Formula & Symmetry & System & Theory & Remark & Result \\
\hline
amorphous Ge25Si13Se62 & - & - & ML-r2SCAN+D3 & a learned potential made the glass & predicted gap without tail states 1.84 eV \\
Zr$_{16.6}$Ti$_{14.2}$La$_{3}$O$_{66.2}$ glass & - & - & ML-r2SCAN+rVV10 & a learned potential made the glass & density 4.98 g/cm^3 \\
orthorhombic CsNaHg$_{4}$F$_{15}$ & Cmmm & - & ML-r2SCAN+rVV10 & - & E$_{form}$ -1.62 eV atom⁻¹ \\
monoclinic CaTl$_{3}$Co$_{2}$IBr$_{8}$ & P2$_{1}$ & - & ML-r2SCAN+rVV10 & - & effective mass of a hole (m*$_{h}$) 3.7 mₑ \\
Ta2SeGa2 & P-3m1 & - & ML-DFT (r2SCAN) & - & intrinsic resistivity at 300 K 47 μΩ-cm \\
β-(Al$_{0.75}$Ga$_{0.25}$)$_{2}$O$_{3}$/β-Al$_{0.5}$In$_{0.25}$Ga$_{1.25}$O$_{3}$ heterojunction (substrate: β-Ga$_{2}$O$_{3}$(001)) & - & - & an ML model of a dielectric-dependent hybrid with spin–orbit coupling & this method failed a lab check & E$_{c}$(β-Al$_{0.5}$In$_{0.25}$Ga$_{1.25}$O$_{3}$) - E$_{c}$(β-Al$_{1.5}$Ga$_{0.5}$O$_{3}$) -1.07 eV \\
tetragonal CaBa$_{2}$Ga$_{2}$N$_{4}$ & P4$_{2}$/m & - & ML-hybrid DFT (HSE06) & - & predicted energy gap 2.22 eV \\
monoclinic vanadyl molybdate (VMoO$_{5}$) & Cm & tin at the molybdenum position (Sn$_{Mo}$) & ML-r2SCAN with HSE06 band edges & further charges may be stable & ε(+1/0) − E$_{v}$ 0.89 eV \\
Heusler LiNi$_{2}$Sn & - & - & ML-DFT (r2SCAN) & - & intrinsic resistivity at 300 K 8.5 μΩ-cm \\
Ga$_{2}$AsP (110)/NbAl$_{3}$ interface & - & - & ML-r2SCAN with HSE06 band edges & this method failed a lab check & n-type barrier height 0.90 eV \\
arsenic-antimony-sulfur glass (23 at.% As, 31 at.% Sb and 46 at.% S) & - & - & ML-DFT (r2SCAN) & a learned potential made the glass & static relative permittivity 18.1 \\
Hf2Ni on ZnSe(001) & - & - & ML-DFT (r2SCAN) & - & γ$_{int}$ -0.03 J/m^2 \\
Ir (001)/Nb-terminated NbB$_{2}$ (0001) (aluminium diboride structure) & - & - & ML-r2SCAN+rVV10 & this method failed a lab check & work of separation W$_{sep}$ 6.59 J/m^2 \\
Ca4Ge3Se2S7 & R3m & - & ML-r2SCAN+rVV10 & - & isotropic average of the lattice thermal conductivity tensor at 300 K without isotopic disorder (phonon Boltzmann equation, r2SCAN meta-GGA) 2.01 W/(m·K) \\
monoclinic Mg$_{5}$Ti$_{13}$Pd$_{30}$Pt$_{2}$O$_{3}$ & Pm & - & ML-DFT (r2SCAN) & - & bulk modulus K 168 GPa \\
amorphous Ge25Se54S21 & - & - & ML-r2SCAN+rVV10 & a learned potential made the glass & Young's modulus 12.8 GPa \\